Estimated by a model fitted to DFT

body-centered cubic Na(110)/NaCl-type PaN(111) was studied in ML-r²SCAN+rVV10, where its work of separation per unit area equals 1.18 J m⁻².

Within ML-r²SCAN+rVV10, P-6m2 WC(10-10) on R-3m CuAlO2(11-20) (remark: this method failed a lab check: work of separation) is found to have a work of separation per unit area of 1.36 J m⁻².

a film of Mo(110) on HfSi₂(101) was studied in ML-r²SCAN+rVV10 (remark: this method has passed no lab check, and failed one on pairs that react), where its interface separation energy equals 3.91 J m⁻².

Within ML-r²SCAN+rVV10, Im-3m Ta(100) on Fm-3m NaI(110) (remark: this method failed a lab check: work of separation) is found to have a work of separation per unit area of 0.66 J m⁻².

Within ML-r²SCAN+rVV10, monoclinic HfTe₃(001)/orthorhombic SrHfO₃(010) (remark: this method failed a lab check: work of separation) is found to have a work of separation per unit area of 0.57 J m⁻².

Within ML-r²SCAN+rVV10, tetragonal NdOBr(001)/L-Mg₂NF(100) is found to have a work of separation per unit area of 0.33 J m⁻².

P42/mnm MgF2(100) on P42/nmc ZrO2(101) was studied in ML-r²SCAN+rVV10, where its work of separation per unit area equals 1.14 J m⁻².

a film of Mg(0001) on La₂SiO₅(100) was studied in ML-r²SCAN+rVV10 (remark: this method failed a lab check: a work of adhesion's change between two substrates), where its interface separation energy equals 0.86 J m⁻².

Within ML-r²SCAN+rVV10, rhombohedral Bi₂Te₂Se(0001)/β-Zr₂N₂S(0001) is found to have a work of separation per unit area of 0.33 J m⁻².

cubic TiIr₃(100)/GaSe(0001) (P6₃/mmc) was studied in ML-r²SCAN+rVV10 (remark: this method failed a lab check: work of separation), where its work of separation per unit area equals 1.31 J m⁻².

Fm-3m Au(111) on P63/mmc Zr2InN(10-10) was studied in ML-r²SCAN+rVV10, where its work of separation per unit area equals 2.43 J m⁻².

tetragonal CrO₂(110)/cubic AuZn(110) was studied in ML-r²SCAN+rVV10, where its work of separation per unit area equals 1.53 J m⁻².

Within ML-r²SCAN+rVV10, a film of Rh(111) on HfSi₂(101) (remark: this method has passed no lab check, and failed one on pairs that react) is found to have an interface separation energy of 4.59 J m⁻².

bcc Cs(100)/B3 AlSb(100) was studied in ML-r²SCAN+rVV10 (remark: this method failed a lab check: work of separation), where its work of separation per unit area equals 1.27 J m⁻².

Within ML-r²SCAN+rVV10, Cmcm TaB(001) on C2/m Zn2V2O7(021) (remark: this method failed a lab check: work of separation) is found to have a work of separation per unit area of 2.86 J m⁻².

Within ML-r²SCAN+rVV10, CuAu-I-type MnPt(001)/cubic Ti₂C(100) is found to have a work of separation per unit area of 3.32 J m⁻².

tetragonal Y₂BiO₂(103)/cubic HfC(100) was studied in ML-r²SCAN+rVV10, where its work of separation per unit area equals 1.49 J m⁻².

a film of Ce(001) on PtCoO₂(112̄0) was studied in ML-r²SCAN+rVV10 (remark: this method has passed no lab check, and failed one on pairs that react), where its interface separation energy equals 4.6 J m⁻².

Within ML-r²SCAN+rVV10, orthorhombic ScGe(010)/hexagonal VB₂(101̄1) is found to have a work of separation per unit area of 2.76 J m⁻².

orthorhombic TiGe₂(001)/hexagonal SrCuAs(112̄0) was studied in ML-r²SCAN+rVV10 (remark: this method failed a lab check: work of separation), where its work of separation per unit area equals 1.41 J m⁻².

I41/amd TiO2(101) on Cmcm DyCl3(001) was studied in ML-r²SCAN+rVV10, where its work of separation per unit area equals 0.28 J m⁻².

Within ML-r²SCAN+rVV10, P4132 Nb3Al2C(100) on I4/m Nb4N5(001) is found to have a work of separation per unit area of 3.46 J m⁻².

cubic ScAl₃(100)/cubic CoAl(110) was studied in ML-r²SCAN+rVV10, where its work of separation per unit area equals 3.58 J m⁻².

Within ML-r²SCAN+rVV10, rhombohedral B₆P(101̄1)/tetragonal MnO₂(110) is found to have a work of separation per unit area of 2.59 J m⁻².